Estimated by a model fitted to DFT

BiNbO4(010) (Pnna) covered by RbHoSe2(10-14) (R-3m)
functional: surrogate r²SCAN+rVV10
ideal work of separation (W_sep): 0.53 J/m^2

Re(10-11) (P63/mmc) covered by Hf3AlN(001) (Cmcm)
functional: surrogate r²SCAN+rVV10
ideal work of separation (W_sep): 4.52 J/m^2

Cmcm NiB(110) on P63/mmc Ti2AlC(0001)
functional: surrogate r²SCAN+rVV10
ideal work of separation (W_sep): 4.87 J/m^2

HfGeO4(001) (scheelite structure) with a Pt3Sn(111) overlayer
functional: surrogate r²SCAN+rVV10
remark: this method failed a lab check: a work of adhesion's change between two substrates
separation work: 0.81 J/m^2

AlAs(100) (F-43m) covered by CoAl2O4(100) (Fd-3m)
functional: surrogate r²SCAN+rVV10
ideal work of separation (W_sep): 2.92 J/m^2

C2/c Li3TaO4(001) on I41/amd BaCu2O2(001)
functional: surrogate r²SCAN+rVV10
ideal work of separation (W_sep): 1.2 J/m^2

Sr3As4(110) (Fdd2) covered by CdS(100) (F-43m)
functional: surrogate r²SCAN+rVV10
ideal work of separation (W_sep): 0.89 J/m^2

Fe2B(001) (I4/mcm) covered by In(110) (I4/mmm)
functional: surrogate r²SCAN+rVV10
ideal work of separation (W_sep): 2.55 J/m^2

NbP(001) (I41md) covered by Co2MnGa(100) (Fm-3m)
functional: surrogate r²SCAN+rVV10
ideal work of separation (W_sep): 4.76 J/m^2

TaS3(10-1) (P21/m) covered by Mo3Si(110) (Pm-3n)
functional: surrogate r²SCAN+rVV10
ideal work of separation (W_sep): 2.54 J/m^2

HfGeO4(001) (I41/a) covered by TbMg(100) (Pm-3m)
functional: surrogate r²SCAN+rVV10
remark: this method failed a lab check: work of separation
ideal work of separation (W_sep): 3.15 J/m^2

P63/mmc Ti(0001) on R-3m B13C2(0001)
functional: surrogate r²SCAN+rVV10
ideal work of separation (W_sep): 6.04 J/m^2

NdS2(100) (P21/c) covered by ZrIr3(100) (Pm-3m)
functional: surrogate r²SCAN+rVV10
remark: this method failed a lab check: work of separation
ideal work of separation (W_sep): 2.94 J/m^2

InVO4(010) (Cmcm) covered by BaZnO2(10-10) (P3121)
functional: surrogate r²SCAN+rVV10
ideal work of separation (W_sep): 2.03 J/m^2

Fd-3m Fe3O4(111) on I-42d MgSiAs2(100)
functional: surrogate r²SCAN+rVV10
remark: this method failed a lab check: work of separation
ideal work of separation (W_sep): 1.81 J/m^2

CuPd(110) on Mg-ended MgB2(0001) (aluminium diboride structure)
functional: surrogate r²SCAN+rVV10
remark: this method has passed no lab check, and failed one on pairs that react
separation work: 3.48 J/m^2

Ca3SiO(100) (Pnma) covered by Ca3SnO(110) (Pm-3m)
functional: surrogate r²SCAN+rVV10
ideal work of separation (W_sep): 2.12 J/m^2

I4/mmm Sr2ZnN2(110) on I-42d ZnSiAs2(101)
functional: surrogate r²SCAN+rVV10
ideal work of separation (W_sep): 0.87 J/m^2

AlGaAs2(112) (P-4m2) [zincblende (110)] covered by Nb2GaC(0001) (P63/mmc)
functional: surrogate r²SCAN+rVV10
remark: this method failed a lab check: work of separation
ideal work of separation (W_sep): 2.95 J/m^2

Fd-3m YPt2(110) on R-3m AgScO2(0001)
functional: surrogate r²SCAN+rVV10
remark: this method failed a lab check: work of separation
ideal work of separation (W_sep): 3.02 J/m^2

LiTa3O8(110) (C2/c) covered by LaMg2(110) (Fd-3m)
functional: surrogate r²SCAN+rVV10
remark: this method failed a lab check: work of separation
ideal work of separation (W_sep): 1.53 J/m^2

KNO3(11-20) (R3m) covered by Rh(111) (Fm-3m)
functional: surrogate r²SCAN+rVV10
remark: this method failed a lab check: work of separation
ideal work of separation (W_sep): 0.69 J/m^2

Nb3Se4(10-10) (P63/m) covered by Ni2In3(10-10) (P-3m1)
functional: surrogate r²SCAN+rVV10
ideal work of separation (W_sep): 1.51 J/m^2

AlInN2(110) (Pmc21) [wurtzite (10-10)] covered by Po(100) (Pm-3m)
functional: surrogate r²SCAN+rVV10
remark: this method failed a lab check: work of separation
ideal work of separation (W_sep): 0.98 J/m^2